Output of a DFT surrogate for possibly hypothetical materials:

With ML-r2SCAN+D4, we obtain for Cs2LiCu5Se6 (P42/nnm) a compression modulus of 41.6 GPa.

Calculations on ordered AgSbTe<sub>1.8</sub>S<sub>1.2</sub>Au (P2<sub>1</sub>/m, monoclinic) with ML-r²SCAN yield a compression modulus of 42.6 GPa.

Calculations on Ba6HC4BrN4 (C2) with ML-r²SCAN yield a compression modulus of 37.8 GPa.

Calculations on Na15Li6Fe2Te7 (P4/nmm) with ML-r²SCAN yield a compression modulus of 20.4 GPa.

With ML-r2SCAN+U, we obtain for K<sub>2</sub>H<sub>14</sub>C<sub>15</sub>N<sub>2</sub>O<sub>9</sub> (Imm2, orthorhombic) a compression modulus of 18.5 GPa.

With ML-r²SCAN, we obtain for ThAl<sub>3</sub>Pd<sub>7</sub>Pt<sub>8</sub> (I4/mmm, tetragonal) a compression modulus of 201 GPa.

With ML-r2SCAN+rVV10, we obtain for In<sub>4</sub>C<sub>6</sub>Te<sub>5</sub> (Im-3, cubic) a compression modulus of 43.5 GPa.

With ML-r2SCAN+rVV10, we obtain for Be3ZnSn2Bi2Cl18 (Amm2) a compression modulus of 15.4 GPa.

With ML-r²SCAN, we obtain for LaNiSb<sub>2</sub> (P4/nmm, tetragonal) a compression modulus of 71 GPa.

With ML-r²SCAN, we obtain for Ca3NpPu2N6 (C2/m) a compression modulus of 130 GPa.

With ML-r2SCAN+rVV10, we obtain for AuF<sub>3</sub> (R-3c, rhombohedral) a compression modulus of 35.3 GPa.

Calculations on Ba24MnIr5O36 (P-3) with ML-r²SCAN yield a compression modulus of 86 GPa.

With ML-r²SCAN, we obtain for ordered TeSe<sub>0.4</sub>S<sub>0.6</sub>As (Pm, monoclinic) a compression modulus of 19.1 GPa.

Calculations on Sr<sub>24</sub>Sc<sub>7</sub>N<sub>23</sub> (P4mm, tetragonal) with ML-r²SCAN yield a compression modulus of 67 GPa.

With ML-r²SCAN, we obtain for Zn5Cd2Se6S (Pmc21) a compression modulus of 62 GPa.

Calculations on Na<sub>2</sub>LiBe<sub>3</sub>As<sub>3</sub> (P6<sub>3</sub>mc, hexagonal) with ML-r²SCAN yield a compression modulus of 55 GPa.

Calculations on Na2Pd3Sn5 (Cmc21) with ML-r²SCAN yield a compression modulus of 67 GPa.

With ML-r²SCAN, we obtain for Cu<sub>2</sub>ZrO<sub>3</sub> (Pnna, orthorhombic) a compression modulus of 90 GPa.

Calculations on ordered Mg<sub>1.5</sub>ZnCd<sub>0.5</sub>Pt<sub>2</sub> (P4/mmm, tetragonal) with ML-r²SCAN yield a compression modulus of 128 GPa.

Calculations on Ni15O16 (I4/mmm) with ML-r2SCAN+U yield a compression modulus of 196 GPa.

With ML-r²SCAN, we obtain for KAuTl4 (Pmma) a compression modulus of 26.0 GPa.

Calculations on Mg<sub>4</sub>Ag<sub>2</sub>GePt<sub>5</sub>Rh<sub>3</sub> (P-3m1, trigonal) with ML-r²SCAN yield a compression modulus of 161 GPa.

With ML-r²SCAN, we obtain for ScMo3O6 (R-3) a compression modulus of 184 GPa.

With ML-r²SCAN, we obtain for TiNi<sub>3</sub>Rh<sub>3</sub>As<sub>4</sub> (P-6m2, hexagonal) a compression modulus of 189 GPa.

With ML-r²SCAN, we obtain for Zr2WC3 (C2/m) a compression modulus of 281 GPa.

Calculations on CdLa<sub>4</sub>Te<sub>7</sub> (P-3m1, trigonal) with ML-r2SCAN+D4 yield a compression modulus of 30.7 GPa.

Calculations on Dy<sub>2</sub>Ca<sub>2</sub>As (Immm, orthorhombic) with ML-r²SCAN yield a compression modulus of 39.8 GPa.

With ML-r2SCAN+rVV10, we obtain for AgNb<sub>2</sub>S<sub>6</sub> (C2/m, monoclinic) a compression modulus of 46.8 GPa.

With ML-r²SCAN, we obtain for Ca<sub>10</sub>AlAg<sub>8</sub>P (I4, tetragonal) a compression modulus of 39.6 GPa.

With ML-r²SCAN, we obtain for VRh<sub>2</sub>As (P4/mmm, tetragonal) a compression modulus of 204 GPa.

With ML-r²SCAN, we obtain for Sc<sub>3</sub>ZrMn<sub>8</sub> (P1, triclinic) a compression modulus of 65 GPa.

Calculations on Mg2TaN2 (R-3m) with ML-r2SCAN+rVV10 yield a compression modulus of 139 GPa.